# Properties predicted by machine learning for possibly hypothetical materials (not first-principles results)

Within ML-DFT (r2SCAN), a neutral oxygen vacancy (V_O) in triclinic Nb2Fe4O9 in P-1, #2 (at the O-rich extreme) is found to have a defect formation enthalpy ΔH_f of 4.98 eV. Within ML-DFT (r2SCAN), a neutral As vacancy in LaYZn2As2O2 in P4mm (As-rich) is found to have a defect formation enthalpy ΔH_f of 2.77 eV.